Estimated by a model fitted to DFT

[surrogate r2SCAN+rVV10] Fm-3m Ag(110) on Im-3m Na(100): ideal work of separation = 1.32 J/m2
[surrogate r2SCAN+rVV10] body-centered cubic Ta(110) grown on cubic PbSe(100) (remark: this method failed a lab check: work of separation): ideal work of separation = 2.6 J/m2
[surrogate r2SCAN+rVV10] Al(001) on Ga2O3(11−20) (corundum structure) (remark: this method failed a lab check: a work of adhesion's change between two substrates): ideal work of separation = 2.23 J/m2
[surrogate r2SCAN+rVV10] tetragonal Pd₄S(110) grown on tetragonal ZrH₂(101): ideal work of separation = 3.24 J/m2
[surrogate r2SCAN+rVV10] cubic Fe₃O₄(100) grown on orthorhombic SrHfO₃(010) (remark: this method failed a lab check: work of separation): ideal work of separation = 2.23 J/m2
[surrogate r2SCAN+rVV10] Bi(0001) on Mo5Si3(101) (W5Si3 structure) (remark: this method has passed no lab check, and failed one on pairs that react): ideal work of separation = 1.75 J/m2
[surrogate r2SCAN+rVV10] tetragonal BaO₂(001) grown on cubic BaSnO₃(100): ideal work of separation = 0.77 J/m2
[surrogate r2SCAN+rVV10] P63/mmc TlInS2(0001) on R-3 BiI3(0001): ideal work of separation = 0.19 J/m2
[surrogate r2SCAN+rVV10] cubic ScAl₃(100) grown on tetragonal AgAlS₂(101) (remark: this method failed a lab check: work of separation): ideal work of separation = 1.55 J/m2
[surrogate r2SCAN+rVV10] Pm-3m Ti3InN(110) on P4mm BaTiO3(110) (remark: this method failed a lab check: work of separation): ideal work of separation = 3.05 J/m2
[surrogate r2SCAN+rVV10] tetragonal Hf₂Ge(101) grown on hexagonal Tb(0001): ideal work of separation = 3.01 J/m2
[surrogate r2SCAN+rVV10] tetragonal AgAlS₂(101) grown on tetragonal GeO₂(100): ideal work of separation = 0.47 J/m2
[surrogate r2SCAN+rVV10] cubic Ir(110) grown on hexagonal CdS(101̄0) (remark: this method failed a lab check: work of separation): ideal work of separation = 1.94 J/m2
[surrogate r2SCAN+rVV10] Pm-3m NiAl(110) on P-62m TaN(11-20): ideal work of separation = 2.26 J/m2
[surrogate r2SCAN+rVV10] hexagonal CaAgP(101̄0) grown on wurtzite CuI(101̄0): ideal work of separation = 1.25 J/m2
[surrogate r2SCAN+rVV10] Al(001)/ZnGa₂O₄(001) (spinel type) (remark: this method failed a lab check: a work of adhesion's change between two substrates): ideal work of separation = 1.46 J/m2
[surrogate r2SCAN+rVV10] body-centered cubic Ta(110) grown on cubic SrPd₂(110): ideal work of separation = 3.47 J/m2
[surrogate r2SCAN+rVV10] B2 LiTl(111) grown on orthorhombic OsP₂(010) (remark: this method failed a lab check: work of separation): ideal work of separation = 1.79 J/m2
[surrogate r2SCAN+rVV10] trigonal BaMg₂Sb₂(0001) grown on corundum-type Cr₂O₃(0001): ideal work of separation = 2.58 J/m2
[surrogate r2SCAN+rVV10] Co(0001)/HfN(001) (rock salt type) (remark: this method has passed no lab check, and failed one on pairs that react): ideal work of separation = 3.33 J/m2
[surrogate r2SCAN+rVV10] hexagonal NiAs(101̄1) grown on orthorhombic ZrTe₅(010): ideal work of separation = 0.68 J/m2
[surrogate r2SCAN+rVV10] CrB-type NiB(110) grown on orthorhombic ScGe(010): ideal work of separation = 3.6 J/m2
[surrogate r2SCAN+rVV10] hexagonal ZrNi₃(101̄0) grown on B1 CdO(100) (remark: this method failed a lab check: work of separation): ideal work of separation = 2.36 J/m2
[surrogate r2SCAN+rVV10] zinc-blende BN(110) grown on orthorhombic MgTi₂O₅(001): ideal work of separation = 1.92 J/m2